orthorhombic Sc₂TeS₂ (space group Immm), tellurium self-interstitial by ML-r2SCAN with HSE06 band edges (remark: further charges may be stable) -> transition level above valence band (0/-1) 1.60 eV